# Values estimated by a neural network for known or invented materials (not calculations)

When hexagonal Ti(101̄0) on a monoclinic Ba₂ZnO₃(010) substrate is calculated with ML-r²SCAN+rVV10 (remark: this method failed a lab check), the work of interfacial separation is 1.45 J/m². When F-43m SiC(111)B on P-4m2 CdZnTe2(100) [zincblende (110)] is calculated with ML-r²SCAN+rVV10 (remark: this method failed a lab check), the work of interfacial separation is 1.51 J/m². We ran ML-r²SCAN+rVV10 on tetragonal W₅Si₃(110) on an orthorhombic Sr₂SnS₄(010) substrate (remark: this method failed a lab check) and found that its work of interfacial separation is 1.62 J/m². We ran ML-r²SCAN+rVV10 on cubic ScS(100) on a cubic MgPd(110) substrate (remark: this method failed a lab check) and found that its work of interfacial separation is 1.33 J/m². We ran ML-r²SCAN+rVV10 on antifluorite Rh₂P(100) on a tetragonal RbAlF₄(100) substrate, fit 4 (remark: this method failed a lab check) and found that its work of interfacial separation is 0.43 J/m². We ran ML-r²SCAN+rVV10 on tetragonal TaMoN(001) on a hexagonal Ru₂B₃(101̄0) substrate (remark: this method failed a lab check) and found that its work of interfacial separation is 2.67 J/m². When cubic Cu₃TaSe₄(110) on a tetragonal CuInS₂(110) substrate is calculated with ML-r²SCAN+rVV10 (remark: this method failed a lab check), the work of interfacial separation is 0.73 J/m². When P6/mmm AlB2(0001) on Fd-3m Si(100) is calculated with ML-r²SCAN+rVV10 (remark: this method failed a lab check), the work of interfacial separation is 2.46 J/m². When fluorite-type HgF₂(110) on an orthorhombic Ag₂GeS₃(100) substrate is calculated with ML-r²SCAN+rVV10 (remark: this method failed a lab check), the work of interfacial separation is 0.61 J/m². When P6/mmm SrPd5(0001) on Cmcm NbB(010), fit 3 is calculated with ML-r²SCAN+rVV10 (remark: this method failed a lab check), the work of interfacial separation is 4.96 J/m². When trigonal TiSe₂(0001) on an orthorhombic NiSi(011) substrate is calculated with ML-r²SCAN+rVV10 (remark: this method failed a lab check), the work of interfacial separation is 0.93 J/m². We ran ML-r²SCAN+rVV10 on cubic NaF(100) on a tetragonal CdZnTe₂(100) [zincblende (110)] substrate, fit 2 (remark: this method failed a lab check) and found that its work of interfacial separation is 0.16 J/m². When WC-type MoP(101̄0) on a C15 HfMo₂(111) substrate, fit 2 is calculated with ML-r²SCAN+rVV10 (remark: this method failed a lab check), the work of interfacial separation is 4.90 J/m². When Im-3m Nb(110) on P63/mmc Hf3Al3C5(0001) is calculated with ML-r²SCAN+rVV10 (remark: this method failed a lab check), the work of interfacial separation is 3.44 J/m². When rock-salt ThSe(100) on an orthorhombic Ba₂PdF₆(100) substrate is calculated with ML-r²SCAN+rVV10 (remark: this method failed a lab check), the work of interfacial separation is 2.19 J/m². We ran ML-r²SCAN+rVV10 on rock-salt LiF(100) on a monoclinic Cu₂GeSe₃(010) substrate (remark: this method failed a lab check) and found that its work of interfacial separation is 0.24 J/m².